Crystal, Theory, Remark, EWF [eV]
W3Ag/Al2O3 gate stack, ML-r2SCAN, a learned potential made the glass; this method failed a lab check, 4.06
"crystalline Ag3W/Al2O3 gate stack, with 7 O/nm² at the interface", ML-r2SCAN, a learned potential made the glass; this method failed a lab check, 5.64
largely disordered WZr/ZrO2 gate stack, ML-r2SCAN, a learned potential made the glass; this method failed a lab check, 3.64
Ir3Pd/Al2O3 gate stack, ML-r2SCAN, a learned potential made the glass; this method failed a lab check, 4.94
crystalline Ti3Ir on amorphous HfO2 with 4.5 O/nm² between them, ML-r2SCAN, a learned potential made the glass; this method failed a lab check, 3.76
HfLu/HfO2 gate stack, ML-r2SCAN, a learned potential made the glass; this method failed a lab check, 3.34
crystalline WYC2/HfO2 gate stack, ML-r2SCAN, a learned potential made the glass; this method failed a lab check, 3.83
crystalline MoTa/HfSiO4 gate stack, ML-r2SCAN, a learned potential made the glass; this method failed a lab check, 4.23
Tl3W on amorphous ZrO2, ML-r2SCAN, a learned potential made the glass; this method failed a lab check, 3.95
Cu3Zn/HfSiO4 gate stack, ML-r2SCAN, a learned potential made the glass; this method failed a lab check, 4.19
Sr3Al/SiO2 gate stack, ML-r2SCAN, a learned potential made the glass; this method failed a lab check, 2.85
largely disordered Ba3Al/HfSiO4 gate stack, ML-r2SCAN, a learned potential made the glass; this method failed a lab check, 3.54
"Pt3V/HfO2 gate stack, with 4.5 O/nm² at the interface", ML-r2SCAN, a learned potential made the glass; this method failed a lab check, 5.37
In/Al2O3 gate stack, ML-r2SCAN, a learned potential made the glass; this method failed a lab check, 3.90
"NbTa/Al2O3 gate stack, with 7 O/nm² at the interface", ML-r2SCAN, a learned potential made the glass; this method failed a lab check, 4.34
"crystalline OsIrC2/HfO2 gate stack, with 4.5 O/nm² at the interface", ML-r2SCAN, a learned potential made the glass; this method failed a lab check, 4.96
crystalline Nb3Ta/SiO2 gate stack, ML-r2SCAN, a learned potential made the glass; this method failed a lab check, 3.97
TcZr/Al2O3 gate stack, ML-r2SCAN, a learned potential made the glass; this method failed a lab check, 3.74
crystalline Ta3W on amorphous Al2O3, ML-r2SCAN, a learned potential made the glass; this method failed a lab check, 4.07
crystalline W3TaN4/HfO2 gate stack, ML-r2SCAN, a learned potential made the glass; this method failed a lab check, 4.75
largely disordered ZrTi/ZrO2 gate stack, ML-r2SCAN, a learned potential made the glass; this method failed a lab check, 3.62
Pd3Ta/HfO2 gate stack, ML-r2SCAN, a learned potential made the glass; this method failed a lab check, 4.31
"crystalline NbLaN2/Al2O3 gate stack, with 4.5 O/nm² at the interface", ML-r2SCAN, a learned potential made the glass; this method failed a lab check, 4.41
Zn3Co/ZrO2 gate stack, ML-r2SCAN, a learned potential made the glass; this method failed a lab check, 3.85
HfLu/SiO2 gate stack, ML-r2SCAN, a learned potential made the glass; this method failed a lab check, 3.34
crystalline NbTc/HfO2 gate stack, ML-r2SCAN, a learned potential made the glass; this method failed a lab check, 3.98
"crystalline Ta3TiN4/Al2O3 gate stack, with 7 O/nm² at the interface", ML-r2SCAN, a learned potential made the glass; this method failed a lab check, 5.65
CrCd/SiO2 gate stack, ML-r2SCAN, a learned potential made the glass; this method failed a lab check, 3.85
"RuZr/Al2O3 gate stack, with 7 O/nm² at the interface", ML-r2SCAN, a learned potential made the glass; this method failed a lab check, 4.11
CrPb/HfO2 gate stack, ML-r2SCAN, a learned potential made the glass; this method failed a lab check, 4.18
"crystalline VWN2/Al2O3 gate stack, with 7 O/nm² at the interface", ML-r2SCAN, a learned potential made the glass; this method failed a lab check, 5.98
crystalline Al3CoC4/Al2O3 gate stack, ML-r2SCAN, a learned potential made the glass; this method failed a lab check, 3.65